Machine-learning estimates, not calculations

Q: What does ML-r²SCAN+rVV10 give for B2 TiRe (110) on top of cubic LaPb₃ (110)?
A: The work of separation is 2.52 J/m².

Task: estimate the ML-r²SCAN+rVV10 result for cubic Co₂MnSi (110) on top of rhombohedral NdAlO₃ (10-14) (remark: this method failed a lab check: work of separation).
Answer: work of separation 1.37 J/m²